| crystal | symmetry | system | theory | remark | result |
|---|---|---|---|---|---|
| film of Pm-3m TiRu (110) on P4/mmm FePt (100) | - | - | ML-r2SCAN+rVV10 | this method failed a lab check | work per unit area to separate the interface into two free surfaces 4.75 J m⁻² |
| BaDyAuSe3 | No. 63 | - | ML-r2SCAN+rVV10 | - | shear modulus of elasticity 26.1 GPa |
| LiKCdI4 | I-4 | - | ML-r2SCAN+rVV10 | - | effective mass (holes) 1.91 mₑ |
| IrCu2Ga7 | No. 128 | - | ML-r2SCAN | - | incompressibility 110 GPa |
| FeTeI | No. 31 | - | ML-r2SCAN | - | shear modulus of elasticity 8.9 GPa |
| Sc5GeS4 | P312 | - | ML-r2SCAN | - | E_f -1.88 eV per atom |
| In0.3125Ga0.6875As0.75Sb0.25/InxGa1−xAs (x = 0.4375) on GaAs(001) | - | - | ML-HSE06+SOC | this method failed a lab check | valence band offset Ev(In0.3125Ga0.6875As0.75Sb0.25) − Ev(In0.4375Ga0.5625As) 0.36 eV |
| Ibam SiS2 (010) covered by Pnma ZrGe (110) | - | - | ML-r2SCAN+rVV10 with HSE06 band edges | this method failed a lab check | Schottky barrier Φn 0.94 eV |
| non-crystalline Si0.62Sr0.38O1.62 | - | - | ML-HSE06 | a learned potential made the glass | estimated energy gap including band tails 5.38 eV |
| Ag2CdGeS4 | Pc | (010) surface, from the bulk band edges | ML-r2SCAN+rVV10 | - | IP 6.09 eV |
| ordered In1.5Ga0.5O3 | No. 148 | Mg incorporated on the In sublattice, at the allowed chemical potentials that minimize its formation energy | ML-r2SCAN with HSE06 band edges | further charges may be stable | defect formation enthalpy with the Fermi energy at midgap 1.58 eV |
| Cs4BaZn3F12 | No. 70 | - | ML-r2SCAN+U | without LO-TO splitting | highest phonon wavenumber at q = 0 (without LO–TO splitting) 473 cm^-1 |
| La4In3 | R-3 | - | ML-r2SCAN | - | ħω_p 1.92 eV |
| non-crystalline hafnium silicon oxynitride (Hf0.85Si0.15O0.839N0.774) | - | - | ML-r2SCAN+rVV10 | a learned potential made the glass | ΔEf -2.62 eV per atom |
| Na2PtI6 | No. 225 | - | ML-r2SCAN+rVV10 | - | effective mass (holes) 1.21 mₑ |
| Au3AlSn | No. 12 | interchange of one Sn atom and one Au atom, charge: 0 | ML-r2SCAN | - | close anti-site pair energy 0.76 eV |
| Sn (101) contact to 1L-SnSe2 | - | - | ML-r2SCAN+rVV10 with HSE06 band edges | this method failed a lab check | Schottky barrier Φn 0.05 eV |
| W (110) on a LiGaO2 (010) (β-NaFeO2 type) substrate | - | - | ML-r2SCAN+rVV10 | this method failed a lab check | reversible work per unit area to separate the interface into two free surfaces 2.16 J m⁻² |
| YPdIrO6 | No. 163 | - | ML-r2SCAN | without LO-TO splitting | highest phonon wavenumber at q = 0 (without LO–TO splitting) 689 cm^-1 |
| MgGeAs2 | No. 122 | vacancy on the Mg sublattice, at the allowed chemical potentials that minimize its formation energy | ML-r2SCAN with HSE06 band edges | further charges may be stable | defect formation enthalpy with the Fermi energy at midgap 1.57 eV |
| MgGaSbSe | No. 160 | - | ML-r2SCAN and r2SCAN+rVV10 | - | low-frequency dielectric constant 10.8 |
| 2L-ThTeS | - | - | ML-r2SCAN+rVV10 | this method failed a lab check | energy per unit area required to separate the layers 0.308 J m⁻² |
| non-crystalline La0.67Al0.17Si0.16O1.58 | - | - | an ML model of a learned potential | - | ρ_mass 5.26 g/cm³ |
| Pa3NbV2SbAs3 | Cmmm | - | ML-r2SCAN | - | shear modulus of elasticity 60 GPa |
| NaAgAl2O4 | No. 7 | - | ML-r2SCAN and HSE06 | - | ion-clamped dielectric constant 2.91 |
| V5Cr3Pt14Cl6O38 | No. 25 | - | ML-PBEsol+U | - | ion-clamped dielectric constant 8.9 |
| Ia-3 Gd2O3 (110) with an I-42d CdSnP2 (101) overlayer | - | - | ML-r2SCAN+rVV10 with HSE06 band edges | 4f levels left out | valence band offset Ev(CdSnP2) − Ev(Gd2O3) 2.14 eV |
| Sr4Rh7As6 | No. 229 | neutral vacancy on the Sr sublattice, strontium-rich environment | ML-r2SCAN | - | formation energy 2.53 eV |
| Y2Ti3AlNi2Pd3 | No. 123 | - | ML-r2SCAN | - | E_f -0.58 eV per atom |
| Ca8In2(CN2)S10 | No. 164 | - | ML-r2SCAN+rVV10 | - | E_f -1.82 eV per atom |
| Fe2CuGe2 on InP (100) | - | - | ML-r2SCAN with HSE06 band edges | this method failed a lab check | Schottky barrier Φn 0.35 eV |
| ZrSi2 on ZnO (10-10) | - | - | ML-r2SCAN | - | specific interfacial energy -1.49 J m⁻² |